# Predictions of a model fitted to DFT

* largely disordered PtZr on amorphous HfO2 with 7 O/nm² between them: ML-DFT (r2SCAN) (remark: a learned potential made the glass; this method failed a lab check) eWF 3.97 eV